A fitted model's guesses (not first-principles results):

| Formula | Space group | Case | Method | Remark | Ionization potential [eV] |
|---|---|---|---|---|---|
| Ba1 F8 Sr2 (20-1) surface | #12 | from the bulk band edges | ML-r²SCAN | - | 8.45 |
| K2 Se3 Si1 (101) surface | #3 | from the bulk band edges | ML-HSE | - | 5.04 |
| S6 Sn2 Te1 (10-12) surface | #162 | from the bulk band edges | ML-HSE | - | 6.40 |
| Ba3 P4 Sc2 (100) surface | #15 | from the bulk band edges | ML-HSE | - | 3.63 |
| H2 O8 Sr1 Te2 (001) surface | #14 | from the bulk band edges | ML-HSE | - | 8.48 |
| Br1 Ga1 O3 Sr2 (001) surface | #129 | from the bulk band edges | ML-HSE | - | 7.19 |
| As1 B1 O48 Si22 (100) surface | #5 | from the bulk band edges | ML-HSE | - | 8.69 |
| Ba3Al(CO3)F7 | Cmcm | (110) surface, from the bulk band edges | ML-r²SCAN | - | 5.98 |
| Sm2TiO5 | Cmcm | (001) surface, from the bulk band edges | ML-r²SCAN | 4f levels left out | 4.83 |
| monoclinic zinc diarsenide (001) surface | - | from the bulk band edges | ML-r²SCAN | - | 4.72 |
| Mg1 N4 Ta2 (111) surface | #227 | from the bulk band edges | ML-HSE | - | 3.62 |
| Mg1 N6 Si2 Sr4 (010) surface | #70 | from the bulk band edges | ML-HSE | - | 2.64 |